Neural-network predictions for materials that may not exist (not simulated directly).

Crystal & Symmetry & Case & Method & Remark & Result \\
\hline
Hf3ScZn2 & P4mm, No. 99 & - & ML-DFT-r2SCAN & - & bulk modulus of elasticity 102 GPa \\
Au3GeSn4Sr2 & P-4m2, No. 115 & - & ML-DFT-r2SCAN & - & ρλ along the most favorable axis 18.7 ×10⁻¹⁶ Ω m² \\
AgBS2 & R-3c, No. 167 & (11-20)-oriented surface, from the bulk band edges & ML-DFT-r2SCAN & - & E_vac − E_CBM 3.58 eV \\
Ca5CdO7Sn & P2_12_12_1, No. 19 & (0 1 1)-oriented surface, from the bulk band edges & ML-DFT-HSE06 & - & E_vac − E_CBM 1.25 eV \\
O2Zr & Pnma, No. 62 & zirconium vacancy, at the chemical potential limit most favorable to the defect & ML-r2SCAN with HSE06 band edges & further charges may be stable & defect formation energy at the valence band maximum (q = +2) 4.68 eV \\
InTeV3 & Cmcm, No. 63 & - & ML-DFT-r2SCAN & - & bulk modulus of elasticity 62 GPa \\
BaMgS4Si & P2_1/m, No. 11 & at T = 300 K & ML-DFT-r2SCAN & - & heat-capacity-weighted mean anharmonic linewidth relative to frequency (%) 4.82 \\
Ca2GeSe4Y & Cmmm, No. 65 & - & ML-DFT-r2SCAN & - & ρλ along the most favorable axis 25.3 ×10⁻¹⁶ Ω m² \\
Mg3MnS4 & Pmn21 & - & ML-r2SCAN+rVV10 & - & widest phononic band gap 23 cm^-1 \\
CaInO(PO4) & C2/c & - & ML-r2SCAN+U shifted to the HSE06 gap & - & optical constant n at 589 nm 1.74 \\
Au2Cu8Ga18IrNi14 & R-3m, No. 166 & - & ML-DFT-r2SCAN & - & spin polarization ratio at the Fermi energy (absolute value) 2.8 % \\
FLaTe & P6_3/mmc, No. 194 & - & ML-DFT-r2SCAN & - & hole effective mass including the polaron correction 1.02 m_e \\
Ga3Sr16Tc40Zn21 & P4/mmm, No. 123 & - & ML-DFT-r2SCAN & - & CIELAB lightness L* 78.5 \\
Sr3Al9Rh2 & Immm & - & ML-DFT-r2SCAN & - & imaginary part of the dielectric constant due to interband transitions at 1.5 eV 21.9 \\
R-3m Y2C(0001) on P3221 CaIr2P2(0001) & - & - & ML-r2SCAN+rVV10 & - & interfacial dipole -0.35 eV \\
Li3Gd2(PO4)3 & R-3 & - & ML-r2SCAN+U & - & phonon free energy Fph(298 K) 65 meV atom⁻¹ \\
AuSb2Sr & P4/nmm, No. 129 & - & ML-r2SCAN+rVV10 & - & bandwidth of hyperbolic dispersion 0.118 eV \\
Gd3O6Ti & P1, No. 1 & - & ML-r2SCAN+U & - & maximum on-site magnetic moment 6.9 μB \\
YGa2 on 4H-SiC(000-1) & - & - & ML-r2SCAN with HSE06 band edges & this method failed a lab check & p-type Schottky barrier 1.07 eV \\
AlMnN3Sr2 & P2_1, No. 4 & - & ML-DFT-r2SCAN & - & maximum on-site magnetic moment 3.42 μB \\
AlCaIrSr & P-6m2, No. 187 & - & ML-r2SCAN+rVV10 & - & shear sound velocity 1.50 km s⁻¹ \\
BeGeS4 & P42212 & - & ML-DFT-r2SCAN & - & highest thickness-shear piezoelectric coupling K² 0.1 % \\
RhPdZnSn & F-43m & - & ML-DFT-r2SCAN & - & imaginary part of the dielectric constant due to interband transitions at 1.5 eV 5.58 \\
Ba6Te3O2S & C2/m & - & ML-r2SCAN+rVV10 and r2SCAN & - & integrated IR intensity (strongest peak) 1149 km/mol \\